We used a machine-learned model to estimate what the named method would give for every value below; these are not calculations or measurements. Some random noise has been added.

We consider the Zn_i defect at the interface of Li (bcc) on SiGe(110) (remark: an idealized interface), for which the ML-r2SCAN segregation energy per dopant atom is -1.51 eV.
Entry for PtAl2 on Si(110) with an extra Au atom between lattice sites at the interface (remark: an idealized interface): ML-r2SCAN bulk-to-interface transfer energy (dopant energy at the best interface site minus that in the semiconductor) = about -2.1 eV.
At the ML-r2SCAN level, the segregation energy per dopant atom for an interstitial Mo atom located at the Si(110)/RhSi boundary (remark: an idealized interface) is -2.34 eV.
Modelling the Sb-on-Si substitution sitting between the Ni3Ge film and the Si(111) surface (remark: an idealized interface) with ML-r2SCAN, one finds that the dopant segregation energy (best interface site relative to the semiconductor interior, negative if the interface is preferred) is about -0.6 eV.
The table lists the ML-r2SCAN best-site segregation energy (interface minus semiconductor interior) for W at an interstitial site at the interface of Ge(111) with an overlayer of Sc (hcp) (remark: an idealized interface) as -3.3 eV.
Based on ML-r2SCAN, the best-site segregation energy (interface minus semiconductor interior) for EuSi2 (ThSi2 type) on Si(110) with the Al_Si substitutional defect at the interface (remark: an idealized interface) is estimated at -1.5 eV.
Note on a single Ru interstitial sitting between the Sr film and the Si(111) surface (remark: an idealized interface): interface segregation energy (referenced to the dopant inside the semiconductor, negative if the best interface site attracts it) with ML-r2SCAN is -2.6 eV.
The ML-r2SCAN number for the segregation energy per dopant atom of interstitial Pt at the interface of LaB6 on Si(001) (remark: an idealized interface) is -3.0 eV.
